Machine-learning estimates, not calculations

When migration of the carbon interstitial in θ-alumina (space group #12) (charge state 0) is calculated with estimated DFT (r2SCAN), the migration barrier is 1.53 eV.

When migration of the niobium interstitial in 3C-silicon carbide (space group #216) (charge state +4) is calculated with ML-estimated DFT (r2SCAN), the migration barrier is 2.9 eV.

We ran ML-estimated hybrid DFT (HSE06) on diffusion of the Zr(Y)-Va(Y) complex in rhombohedral yttrium oxyfluoride (space group #166) (charge state -2) and found that its migration barrier is 3.24 eV.

When diffusion of the Sr(Ge)-Va(Ge) complex in rutile germanium dioxide (space group #136) (charge state -6) is calculated with ML-predicted hybrid DFT (HSE06), the migration barrier is 2.63 eV.

We ran surrogate DFT (r2SCAN) on migration of the arsenic interstitial in monoclinic hafnium oxide (space group #14) (charge state +5) and found that its migration barrier is 2.86 eV.

When migration of the arsenic interstitial in rhombohedral lithium tantalate (space group #161) (charge state +1) is calculated with estimated hybrid DFT (HSE06), the migration barrier is 0.99 eV.

We ran surrogate DFT (r2SCAN) on S migration by the interstitial mechanism in La2O3 (space group P-3m1) (hexagonal, charge 0) and found that its migration barrier is 0.88 eV.

We ran ML-DFT (r2SCAN) on diffusion of the Mn(N)-Va(N) complex in titanium nitride (TiN) and found that its migration barrier is 3.53 eV.

When diffusion of the As(Mg)-Va(Mg) complex in magnesium oxide (MgO) (charge state -1) is calculated with ML-estimated DFT (r2SCAN), the migration barrier is 2.54 eV.

We ran estimated DFT (r2SCAN) on diffusion of the Sb(Zr)-Va(Zr) complex in tetragonal zirconia (space group #137) (charge state -3) and found that its migration barrier is 3.27 eV.

When migration of the boron interstitial in α-quartz silica (space group #154) (charge state +1) is calculated with estimated DFT (r2SCAN), the migration barrier is 1.67 eV.

When Cu migration by the interstitial mechanism in Sc2O3 (space group Ia-3) (bixbyite, charge +2) is calculated with ML-estimated DFT (r2SCAN), the migration barrier is 1.3 eV.

We ran surrogate DFT (r2SCAN) on diffusion of the Li(In)-Va(In) complex in bixbyite indium oxide (space group #206) (charge state -5) and found that its migration barrier is 1.62 eV.

When Nb migration by the interstitial mechanism in Ga2O3 (space group C2/m) (β-phase, charge +2) is calculated with ML-predicted hybrid DFT (HSE06), the migration barrier is 1.24 eV.

When migration of the vanadium interstitial in gallium arsenide (GaAs) (charge state +1) is calculated with ML-estimated DFT (r2SCAN), the migration barrier is 0.95 eV.

We ran ML-predicted hybrid DFT (HSE06) on migration of the gold interstitial in gallium nitride (GaN) (charge state -1) and found that its migration barrier is 0.89 eV.

We ran estimated hybrid DFT (HSE06) on migration of the nitrogen interstitial in garnet YAG (space group #230) (charge state -3) and found that its migration barrier is 1.5 eV.

We ran estimated DFT (r2SCAN) on Ta migration by the interstitial mechanism in TiO2 (space group I41/amd) (anatase, charge +5) and found that its migration barrier is 2.32 eV.

When migration of the gallium interstitial in aluminum arsenide (AlAs) (charge state +1) is calculated with surrogate DFT (r2SCAN), the migration barrier is 1.15 eV.

When vacancy-mediated vanadium diffusion on the iridium sublattice in iridium (Ir) is calculated with estimated DFT (r2SCAN), the migration barrier is 2.27 eV.

We ran ML-DFT (r2SCAN) on migration of the chromium interstitial in cuprite cuprous oxide (space group #224) (charge state +3) and found that its migration barrier is 0.76 eV.

When migration of the fluorine interstitial in zinc oxide (ZnO) (charge state +1) is calculated with ML-estimated hybrid DFT (HSE06), the migration barrier is 1.83 eV.

When migration of the platinum interstitial in indium phosphide (InP) (charge state 0) is calculated with ML-predicted DFT (r2SCAN), the migration barrier is 0.74 eV.

When migration of the gold interstitial in cadmium telluride (CdTe) (charge state -1) is calculated with estimated DFT (r2SCAN), the migration barrier is 0.73 eV.